compound, method, remark, electron barrier [eV]
fcc Ni(100)/trigonal Er2O2Se(01-11) Schottky contact, ML-r2SCAN+rVV10 with HSE06 band edges, this method failed a lab check; 4f levels left out, 1.29